Estimates for ideal, clean interfaces

| Compound | Functional | Remark | W_sep [J/m²] |
|---|---|---|---|
| I41md NbAs(101) on P63/mmc CaIn2P2(0001) | ML-estimated r2SCAN+rVV10 | this method failed a lab check: work of separation | 1.79 |
| Co2FeAl(110) (Fm-3m)/ZrH2(101) (I4/mmm) | ML-estimated r2SCAN+rVV10 | - | 2.78 |
| BaMoO3(100) (Pm-3m)/InSb(100) (F-43m) | ML-estimated r2SCAN+rVV10 | this method failed a lab check: work of separation | 0.95 |
| In(110) (I4/mmm)/TeO2(101) (P41212) | ML-estimated r2SCAN+rVV10 | this method failed a lab check: work of separation | 0.67 |